Estimated by a model fitted to DFT

{"formula": "SiC", "sg": "F-43m", "case": "N migration by the vacancy mechanism, 3C, on Si's site, paired with a vacancy of Si, charge 0", "xc": "surrogate r2SCAN", "migration barrier [eV]": 5.9}